Compound & Method & Remark & Work of separation [J/m²] \\
\hline
Sb(0001) on ZrO2(110) (polar orthorhombic hafnia structure) & ML-r2SCAN+rVV10 & this method failed a lab check & 0.52 \\